Q: What does ML-r2SCAN meta-GGA give for ScTi4SnIr4Pd in P1?
A: The bulk modulus of elasticity is 195 GPa.

Q: What does ML-r2SCAN meta-GGA give for TbFe6Ti6 in Immm?
A: The bulk modulus of elasticity is 116 GPa.

Q: What does ML-r²SCAN+rVV10 give for Sc2PS2 in R-3m?
A: The bulk modulus of elasticity is 37 GPa.

Q: What does ML-r2SCAN meta-GGA give for Sn4SbPPo2 in P2/m?
A: The bulk modulus of elasticity is 54 GPa.